Within ML-r2SCAN, a (010)-oriented surface of Ag3PSe4 (Pmn21) is found to have an ionization potential of 5.35 eV.

TiNbSi (P-62m) was studied in ML-r2SCAN (remark: without LO-TO splitting), where its highest-frequency Γ mode without LO–TO splitting equals 421 cm^-1.

the GaP0.5As0.5/In0.125Ga0.875As0.875Sb0.125 heterojunction, coherently strained to (110)-oriented GaAs was studied in ML-HSE06 + spin-orbit coupling (remark: this method failed a lab check), where its hole barrier from GaAs0.5P0.5 into In0.125Ga0.875As0.875Sb0.125 equals -0.46 eV.

Within ML-r2SCAN+rVV10, amorphous Zn61Sn16Ge12In11 oxide (remark: a learned potential made the glass) is found to have an E-modulus of 100 GPa.

A selenium-for-antimony substitution (SeSb) in ScSb3Te6 (R-3m) was studied in an ML model of the study of a defect (r2SCAN+rVV10, against HSE06's band edges) (remark: further charges may be stable), where its E_form (mid-gap Fermi level, growth conditions favoring the defect) equals 1.15 eV.

hexagonal MoSe2(0001)/rhombohedral ZnSnF6(01-12) was studied in ML-r2SCAN+rVV10 (remark: this method failed a lab check), where its interfacial work of separation equals 0.19 J m⁻².

Pm-3m TiIr3(100) on P63/mmc FeCuO2(11-20) was studied in ML-r2SCAN+rVV10 with HSE06 band edges (remark: this method failed a lab check), where its n-type Schottky barrier height equals 0.88 eV.

A (112)-oriented surface of FeCo6Ge7Ir3 (P-4m2) was studied in ML-RPBE, where its *OH adsorption energy ΔE from RPBE equals -0.11 eV.

Within ML-r2SCAN, NbV on amorphous HfO2 (remark: a learned potential made the glass) is found to have a rigid work of separation of 3.33 J m⁻².

a NbCr2/AlSb(001) Schottky junction was studied in ML-r2SCAN with HSE06 band edges (remark: this method failed a lab check), where its n-type Schottky barrier height equals 1.00 eV.

MnScInS4 (Imma) (at 300 K) was studied in ML-r2SCAN, where its lattice thermal conductivity without isotope scattering equals 5.4 W/m·K.

Within ML-r2SCAN, a (110)-oriented surface of Sc2Pt9Ga (P4/mmm) is found to have a work function of 4.66 eV.

Within ML-r2SCAN, Sc4IrZn3 (P4/mmm) is found to have an E_f of -0.60 eV atom⁻¹.

As3Te2Se (P-3m1) was studied in ML-r2SCAN+D4, where its E_f equals 0.01 eV atom⁻¹.

Bi2Au8C3S2O15 (P21212) was studied in ML-HSE06, on the structure from r2SCAN+rVV10, where its HSE06 electronic dielectric constant equals 4.50.

Within ML-r2SCAN, Ta18Co7 (I4/mmm) is found to have a bulk elastic modulus of 216 GPa.

Within ML-r2SCAN+rVV10 with HSE06 band edges, 1L-TiS3 in contact with VN(100) (remark: this method failed a lab check) is found to have an n-type Schottky barrier height of 0.11 eV.

Within ML-r2SCAN, GdAu3O6 (C2/c) (remark: without LO-TO splitting) is found to have a highest-frequency Γ mode without LO–TO splitting of 695 cm^-1.

Sr3Mn2IrO9 (P-3m1) was studied in ML-r2SCAN+U, where its predicted electronic band gap equals 0.00 eV.

Zr2Ga on diamond(111) was studied in ML-r2SCAN, where its specific interface energy γi equals 2.53 J m⁻².

TcNiP (P3) was studied in ML-r2SCAN (remark: without LO-TO splitting), where its highest-frequency Γ mode without LO–TO splitting equals 431 cm^-1.

Within ML-r2SCAN, a (0001)-oriented surface of YMgRu3Zn (R3m) is found to have a surface formation energy of 1.66 J m⁻².

monoclinic Pd7Se2(10-1)/scheelite-type CaZnF4(112) was studied in ML-r2SCAN+rVV10 (remark: this method failed a lab check), where its interfacial work of separation equals 0.63 J m⁻².

Ca3TaTi2Fe3Bi3O18 (I-4m2) was studied in ML-HSE06, where its high-frequency dielectric constant equals 5.28.